Q: What does ML-r2SCAN+U shifted to the HSE06 gap give for NpV3O10 (P-1, no. 2)?
A: The theoretical maximum power conversion efficiency of a 0.5 μm thick solar cell from direct absorption is 8 %.

Task: estimate the ML-r2SCAN+rVV10 shifted to the HSE06 gap result for Hg2I3Cl (C2/m, no. 12).
Answer: theoretical maximum power conversion efficiency of a 0.5 μm thick solar cell from direct absorption 3 %